Machine-learning estimates for materials that may not exist:

At the ML-r²SCAN level, BiTeSe3 in P4/nmm shows a plasma energy ħω_p (r2SCAN) of 5.34 eV.
According to ML-r²SCAN, from the Fermi surface, Y(CO$_3$)$_2$ in I$\bar{4}$2d has a direction-averaged plasma frequency of 0.80 eV.